{"formula": "La3In2Sn2", "sg": "P-62m", "xc": "ML-DFT (r2SCAN)", "ρ_calc [g/cc]": 6.7}